ML-r2SCAN+rVV10 predicts that non-crystalline Ti30Sb26Te44 (remark: a learned potential made the glass) has an E-modulus of 37.6 GPa.
ML-r²SCAN predicts that orthorhombic Cs2F6LiY in #53 has a compression modulus of 35.4 GPa.
ML-r2SCAN+rVV10 with HSE06 band edges gives ZnV2O6(001) on AlSb(110) a valence band offset ΔEv (positive if lower in AlSb) of -2.80 eV.
ML-r2SCAN+rVV10 gives monoclinic Au2Cl6Te in #12 a formation enthalpy of -0.55 eV/atom.
ML-r2SCAN+rVV10 gives a film of ZnP2(001) on SrNiF6(11-20) (remark: this method failed a lab check) a W_sep of 1.23 J m-2.
ML-r²SCAN gives hexagonal C2Mg2Th3 in #194 a compression modulus of 59 GPa.
ML-r²SCAN gives the orthorhombic O3PtSr(010) surface in #61 a specific surface energy of 0.98 J m-2.
ML-r²SCAN gives a neutral Ba vacancy (VBa) in orthorhombic BaIn4La3 in #51 (Ba-rich conditions) a ΔEf of 1.74 eV.
ML-r2SCAN+rVV10 with HSE06 band edges gives Co(0001) on HfO2(001) (baddeleyite structure) a ΦBn of 1.80 eV.
ML-r2SCAN+rVV10 predicts that monoclinic B7ClFH11N2O in #5 has a formation enthalpy of -0.58 eV/atom.
ML-r2SCAN+rVV10 with HSE06 band edges predicts that a film of CuZn(110) on K-terminated KMgF3(001) has a ΦBn of 5.36 eV.
ML-r2SCAN+D4 predicts that tetragonal BaI6MgNa2 in #119 (remark: without LO-TO splitting) has an ω_max(Γ) of 217 1/cm.